ML-r2SCAN+rVV10 with HSE06 band edges predicts that hexagonal MoP(10-11) deposited on cubic MgSc2S4(110) (remark: this method failed a lab check) has an Ec − EF at the interface of 0.43 eV.

ML-r2SCAN+rVV10 with HSE06 band edges predicts that cubic MgAg(100) deposited on cubic RbCl(100) (remark: this method failed a lab check) has an Ec − EF at the interface of 1.54 eV.

ML-r2SCAN+rVV10 with HSE06 band edges predicts that tetragonal NbIr(100) deposited on orthorhombic Sb2Se3(100) (remark: this method failed a lab check) has an Ec − EF at the interface of 0.70 eV.

ML-r2SCAN+rVV10 with HSE06 band edges gives tetragonal MoO2(100) deposited on orthorhombic InGaN2(010) [wurtzite (10-10)] (remark: this method failed a lab check) an Ec − EF at the interface of 0.24 eV.